compound  system  functional  remark  result
LuNbO4 (22-1) with a ScCl3 (0001) overlayer  -  ML-r2SCAN+rVV10 with HSE06 band edges  -  valence offset (film less substrate) -0.66 eV
enargite AsCu3S4  point defect Si_{S}, under the most favorable growth conditions for the defect  ML-r2SCAN with HSE06 band edges  further charges may be stable  formation energy with Fermi level in mid gap 3.74 eV